Estimated by a model fitted to DFT

crystal	functional	remark	work of separation W_sep [J m-2]
I4/mcm W2B(001) on Fm-3m PtSn2(111)	ML-predicted r2SCAN+rVV10	-	2.73
Pb(001) on VB(101) (CrB structure)	ML-predicted r2SCAN+rVV10	this method has passed no lab check, and failed one on pairs that react	1.69
film of F-43m GaP(110) on F-43m TmNiSb(110)	ML-predicted r2SCAN+rVV10	-	1.58
film of Pm-3m MgAg(111) on P-1 Mg2V2O7(001)	ML-predicted r2SCAN+rVV10	this method failed a lab check: work of separation	1.1
film of Fm-3m Pt(100) on F-43m GaSb(100)	ML-predicted r2SCAN+rVV10	this method failed a lab check: work of separation	3.63
film of Imma BaAg2(112) on P21/m MoTe2(001)	ML-predicted r2SCAN+rVV10	-	0.97
film of Fd-3m MgCu2(110) on Pnma LaInO3(001)	ML-predicted r2SCAN+rVV10	this method failed a lab check: work of separation	1.72
film of P-6m2 MoP(0001) on P4/mmm PdHg(110)	ML-predicted r2SCAN+rVV10	-	3.35
Pm-3n V3Ge(100) on Cmcm NiB(010)	ML-predicted r2SCAN+rVV10	-	4.07
film of Fm-3m TiC(100) on Pmn21 Cu2HgSiS4(010)	ML-predicted r2SCAN+rVV10	this method failed a lab check: work of separation	0.94
film of Fm-3m SrCl2(110) on I-42d CdSnAs2(110)	ML-predicted r2SCAN+rVV10	-	0.33
film of P63/mmc Ta2GaC(0001) on Fm-3m ThN(100)	ML-predicted r2SCAN+rVV10	-	2.62
film of Pm-3m KZnF3(110) on Pnnm FeSe2(101)	ML-predicted r2SCAN+rVV10	-	0.7
W(110) on top of B-terminated YB2(0001)	ML-predicted r2SCAN+rVV10	this method has passed no lab check, and failed one on pairs that react	6.55
film of Pm-3m ScPd3(111) on Pm-3m HoRh(111)	ML-predicted r2SCAN+rVV10	-	3.2
film of Fm-3m ScSb(100) on P4/mbm YB4(100)	ML-predicted r2SCAN+rVV10	-	1.46
film of I41md NbP(001) on Cmcm Al2TiO5(011)	ML-predicted r2SCAN+rVV10	this method failed a lab check: work of separation	1.39
film of Fddd Sc2Te3(001) on I222 Ag2BaSnS4(001)	ML-predicted r2SCAN+rVV10	-	0.54
film of Pm-3m TbMg(111) on P63mc ZnO(10-10)	ML-predicted r2SCAN+rVV10	this method failed a lab check: work of separation	2.66
film of I4/mcm Fe2B(101) on Pna21 ZnGeN2(100)	ML-predicted r2SCAN+rVV10	this method failed a lab check: work of separation	2.55
Cmcm SrSn(010) on Fd-3m NdMg2(111)	ML-predicted r2SCAN+rVV10	-	1
film of F-43m ScPdSb(110) on P42/mnm TiO2(110)	ML-predicted r2SCAN+rVV10	-	1.74
I4/mmm NbPd3(001) on P4/nmm LiOH(001)	ML-predicted r2SCAN+rVV10	this method failed a lab check: work of separation	0.67
film of P6/mmm YSi2(10-10) on P-3m1 Ag2F(10-10)	ML-predicted r2SCAN+rVV10	-	1.97